Surrogate-model predictions

ML-estimated HSE run on monoclinic hafnium dioxide, complex formed by a Co interstitial defect and a S atom occupying an O lattice site finished: binding energy Eb (S_O⁴⁺ + Coᵢ²⁺ ⇌ (S_O–Coᵢ)⁶⁺, energy released on pairing) = -1.38 eV